Co3Ga (10-17) (space group R-3m) by ML-DFT (r2SCAN) => surface energy per unit area 1.8 J/m^2